Rough figures, taken from calculations and perturbed at random

An O atom occupying a N site beside substitutional Ge on the Al sublattice in wurtzite AlN was studied in approximate HSE06, where its binding energy of the 0 complex equals 2.97 eV.

Within approximate HSE06, the Zn_Al substitutional defect next to a single Ga atom replacing Al in α-Al2O3 (remark: some electrons of Ga_Al–Zn_Al(-3) may be the host's own; some electrons of Ga_Al(-2) may be the host's own) is found to have a binding energy (positive if they attract) (Ga_Al(-2) + Zn_Al(-1) → Ga_Al–Zn_Al(-3)) of -0.78 eV.

The S_O-K_i pair in α-quartz SiO2 was studied in approximate HSE06 (remark: the host may rearrange around S_O–K_i(-1); the host may rearrange around K_i(-1)), where its binding energy of the pair in charge state -1 equals 1 eV.

Within approximate HSE06, a nearest-neighbor pair of Sb substituting for Ge and As substituting for Ge in tetragonal GeO2 is found to have a binding energy (positive if they attract) (As_Ge(-1) + Sb_Ge(+1) → As_Ge–Sb_Ge(0)) of 0.33 eV.

Within approximate HSE06, a single Zr atom replacing Hf and a vacant Hf site side by side in baddeleyite-type HfO2 (remark: Zr_Hf–v_Hf(-4) may not be converged; v_Hf(-4) may not be converged) is found to have a complex binding energy for total charge -4 of 0.05 eV.

Within approximate HSE06, Cl on C's site next to interstitial N in 4H-SiC (remark: N_i can rearrange into a lower defect) is found to have a binding energy (positive if they attract) (Cl_C(+1) + N_i(-1) → Cl_C–N_i(0)) of 2.44 eV.

Within approximate HSE06, the nearest-neighbour pair of La at a site normally held by Zr and La at a site normally held by Zr in HfZrO4 (Pc) (an ordered alloy) (remark: La_Zr–La_Zr(0) has rearranged away from the named sites; the host may rearrange around La_Zr–La_Zr(0)) is found to have a charge-neutral pair binding energy of 1.4 eV.

Magnesium in place of one silicon atom beside substitutional aluminum on the silicon sublattice in beta-Si3N4 was studied in approximate HSE06, where its binding energy (attraction positive) for Al_Si(0) + Mg_Si(-1) → Al_Si–Mg_Si(-1) equals 0.15 eV.

Within approximate HSE06, the Zn-on-Ga substitution adjacent to one Al atom in place of a host Ga atom in wurtzite GaN (P63mc) is found to have a pair binding energy (Al_Ga(0) + Zn_Ga(-1) → Al_Ga–Zn_Ga(-1)) of 0.09 eV.

The 1NN complex of a single Si atom replacing Zr with the Y-on-Zr substitution in baddeleyite (ZrO2) was studied in approximate HSE06, where its association energy for Si_Zr(+1) + Y_Zr(-1) → Si_Zr–Y_Zr(0) equals 0.45 eV.

Within approximate HSE06, Be on Ga's site next to Se on As's site in zinc-blende GaAs (F-43m) is found to have a binding energy when E_F lies at the valence band's top of 0.16 eV.

Within approximate HSE06, a nearest-neighbor pair of substitutional Ga on the Sn sublattice and Ga substituting for Sn in litharge-type SnO is found to have a binding energy of the pair in charge state +2 of 0.87 eV.